Rough figures, taken from calculations and perturbed at random.

The E_bind (neutral pair from neutral constituents, energy cost of separating the pair) that approximate HSE06 assigns to As on Si's site next to S on C's site in 4H-SiC (P63mc) is 1.3 eV.
This section concerns the (Na_i + S_O) complex in quartz (silicon dioxide) (P3221, no. 154), whose E_bind (neutral pair from neutral constituents, energy cost of separating the pair) in approximate HSE06 is 0.41 eV.
The approximate HSE06 prediction for the E_bind (neutral pair from neutral constituents, energy cost of separating the pair) of the (N_O + F_O) complex in magnesia (MgO) is 5.07 eV.
With approximate HSE06, the E_bind (neutral pair from neutral constituents, energy cost of separating the pair) for the (H_i + V_F) complex in calcium fluoride (CaF2) (Fm-3m, no. 225) (remark: the atom fills the vacancy) is about 4.3 eV.
The E_bind (neutral pair from neutral constituents, energy cost of separating the pair) for the (Ti_Hf + F_O) complex in ordered Hf0.5Zr0.5O2 (Pc, no. 7, ordered alloy phase), according to approximate HSE06, is about 1.9 eV.
The E_bind (neutral pair from neutral constituents, energy cost of separating the pair) for the (F_i + V_Si) complex in silicon (Si), according to approximate HSE06, is 2.78 eV.
Within the approximate HSE06 approximation, the E_bind (neutral pair from neutral constituents, energy cost of separating the pair) for the (V_Ge + Bi_Ge) complex in germanium (Ge) takes the value about 1.53 eV.
The approximate HSE06 number for the E_bind (neutral pair from neutral constituents, energy cost of separating the pair) of B on Al's site next to a vacancy of Al in wurtzite AlN (P63mc) (remark: B_Al–v_Al can rearrange into a lower defect; v_Al can rearrange into a lower defect) is about 0.62 eV.
The approximate HSE06 data give the E_bind (neutral pair from neutral constituents, energy cost of separating the pair) for the (In_Ge + Al_Ge) complex in germanium (Ge) as about 0.0 eV.
Here the E_bind (neutral pair from neutral constituents, energy cost of separating the pair) for the (Si_Hf + S_O) complex in monoclinic hafnium dioxide (remark: a level of S_O–Si_Hf may be missing) is given by approximate HSE06 as 2.69 eV.
The approximate HSE06 value of the E_bind (neutral pair from neutral constituents, energy cost of separating the pair) for the (N_O + In_Ga) complex in monoclinic gallia is about 0.1 eV.
We consider the (N_O + Al_Ge) complex in alpha-quartz germanium oxide, for which the approximate HSE06 E_bind (neutral pair from neutral constituents, energy cost of separating the pair) is about 0.5 eV.
Checked the approximate HSE06 E_bind (neutral pair from neutral constituents, energy cost of separating the pair) for the (V_Si + Sn_Si) complex in silicon (Si) and got 1.3 eV.
Our approximate HSE06 estimate of the E_bind (neutral pair from neutral constituents, energy cost of separating the pair) for N on O's site next to interstitial Li in monoclinic HfO2 (P21/c) is 4.17 eV.
We consider the (V_Zn + Sn_In) complex in IGZO (InGaZnO4) (P2/m, no. 10, ordered alloy phase) (remark: Sn_In–v_Zn can rearrange into a lower defect; the host may rearrange around v_Zn(0)), for which the approximate HSE06 E_bind (neutral pair from neutral constituents, energy cost of separating the pair) is about 1.74 eV.
